Machine-learning estimates, not calculations

I4/mcm V5Si3(110) on P42/mnm SnO2(110) / ML-estimated r2SCAN+rVV10 (remark: this method failed a lab check: work of separation) / interfacial work of separation: 2.9 J m-2